# Output of a DFT surrogate for materials that may not exist

Q: What does ML-r²SCAN give for a-S39As26Sb26Se9 (remark: a learned potential made the glass)?
A: The DC dielectric constant is 17.

Task: estimate the ML-r²SCAN result for a-SnO2-P2O5-Nb2O5 (molar ratio 89.5:7.2:3.3) (remark: a learned potential made the glass).
Answer: DC dielectric constant 14

Q: What does ML-r²SCAN give for a-HfO2-Al2O3-TiO2 (molar ratio 81.3:7:11.8) (remark: a learned potential made the glass)?
A: The DC dielectric constant is 19.

Task: estimate the ML-r²SCAN result for amorphous Si62Zr22P16 oxide (remark: a learned potential made the glass).
Answer: DC dielectric constant 5.8

Task: estimate the ML-r²SCAN result for a-TiO2-ZrO2 (molar ratio 57:43) (remark: a learned potential made the glass).
Answer: DC dielectric constant 27

Task: estimate the ML-r²SCAN result for a-SrO–La2O3 (70.1 mol% SrO, 29.9 mol% La2O3) (remark: a learned potential made the glass).
Answer: DC dielectric constant 19

Q: What does ML-r²SCAN give for a-WO3–ZnO (65 mol% WO3, 35 mol% ZnO) (remark: a learned potential made the glass)?
A: The DC dielectric constant is 11.

Q: What does ML-r²SCAN give for a-Se64Ge30S6 (remark: a learned potential made the glass)?
A: The DC dielectric constant is 8.

Q: What does ML-r²SCAN give for a-In2O3–ZnO–GeO2 (39.9 mol% In2O3, 46.2 mol% ZnO, 14 mol% GeO2) (remark: a learned potential made the glass)?
A: The DC dielectric constant is 15.

Task: estimate the ML-r²SCAN result for a-Nb2O5–B2O3 (57 mol% Nb2O5, 43 mol% B2O3) (remark: a learned potential made the glass).
Answer: DC dielectric constant 14

Task: estimate the ML-r²SCAN result for a-Al2O3–La2O3–ZrO2 (55.7 mol% Al2O3, 18.3 mol% La2O3, 26.1 mol% ZrO2) (remark: a learned potential made the glass).
Answer: DC dielectric constant 14

Q: What does ML-r²SCAN give for a-Hf0.7Ca0.3ON0.47 (remark: a learned potential made the glass)?
A: The DC dielectric constant is 19.

Q: What does ML-r²SCAN give for a-SiO2–Ga2O3 (73.4 mol% SiO2, 26.6 mol% Ga2O3) (remark: a learned potential made the glass)?
A: The DC dielectric constant is 5.9.

Task: estimate the ML-r²SCAN result for amorphous S55Ti31C14 oxide (remark: a learned potential made the glass).
Answer: DC dielectric constant 11

Task: estimate the ML-r²SCAN result for a-Al2O3–ZnO (49.3 mol% Al2O3, 50.7 mol% ZnO) (remark: a learned potential made the glass).
Answer: DC dielectric constant 10

Task: estimate the ML-r²SCAN result for a-Se40Sb38Te16Ag6 (remark: a learned potential made the glass).
Answer: DC dielectric constant 34

Q: What does ML-r²SCAN give for a-S61Sb28Te11 (remark: a learned potential made the glass)?
A: The DC dielectric constant is 20.

Q: What does ML-r²SCAN give for a-N52Co48 (density 2.558 g/cm³) (remark: a learned potential made the glass)?
A: The DC dielectric constant is 16.

Q: What does ML-r²SCAN give for a-Y0.51Zr0.28Sc0.21O0.64N0.67 (remark: a learned potential made the glass)?
A: The DC dielectric constant is 23.

Task: estimate the ML-r²SCAN result for a-In2O3–SiO2 (46 mol% In2O3, 54 mol% SiO2) (remark: a learned potential made the glass).
Answer: DC dielectric constant 11

Q: What does ML-r²SCAN give for amorphous Hf34Se32Al24Zr10 oxide (remark: a learned potential made the glass)?
A: The DC dielectric constant is 13.

Q: What does ML-r²SCAN give for a-TiO2–Ta2O5–GeO2 (59.6 mol% TiO2, 17 mol% Ta2O5, 23.4 mol% GeO2) (remark: a learned potential made the glass)?
A: The DC dielectric constant is 19.

Q: What does ML-r²SCAN give for a-Si0.8Nb0.2O0.88N0.81 (remark: a learned potential made the glass)?
A: The DC dielectric constant is 9.

Task: estimate the ML-r²SCAN result for a-Ta2O5–Nb2O5–ZrO2–HfO2 (48.7 mol% Ta2O5, 22.2 mol% Nb2O5, 20.5 mol% ZrO2, 8.5 mol% HfO2) (remark: a learned potential made the glass).
Answer: DC dielectric constant 20

Task: estimate the ML-r²SCAN result for a-In2O3–WO3–GeO2–SnO2 (34.2 mol% In2O3, 29.5 mol% WO3, 22.8 mol% GeO2, 13.4 mol% SnO2) (remark: a learned potential made the glass).
Answer: DC dielectric constant 14

Task: estimate the ML-r²SCAN result for a-ZnO-HfO2-SiO2 (molar ratio 76:19:5) (remark: a learned potential made the glass).
Answer: DC dielectric constant 14

Q: What does ML-r²SCAN give for a-SiO2-Y2O3-P2O5 (molar ratio 87:10.7:2.3) (remark: a learned potential made the glass)?
A: The DC dielectric constant is 5.9.

Task: estimate the ML-r²SCAN result for a-GeO2–PbO (53 mol% GeO2, 47 mol% PbO) (remark: a learned potential made the glass).
Answer: DC dielectric constant 14

Q: What does ML-r²SCAN give for a-HfO2–BaO–La2O3–Al2O3 (53.1 mol% HfO2, 33.9 mol% BaO, 10.2 mol% La2O3, 2.8 mol% Al2O3) (remark: a learned potential made the glass)?
A: The DC dielectric constant is 17.

Q: What does ML-r²SCAN give for a-In2O3-SnO2-Ga2O3 (37.4 mol% SnO2 and 8.1 mol% Ga2O3, balance In2O3) (remark: a learned potential made the glass)?
A: The DC dielectric constant is 16.

Q: What does ML-r²SCAN give for a-Ta0.65Hf0.35O2.12N0.14 (remark: a learned potential made the glass)?
A: The DC dielectric constant is 19.

Task: estimate the ML-r²SCAN result for amorphous Sn67In19Ga14 oxide (remark: a learned potential made the glass).
Answer: DC dielectric constant 15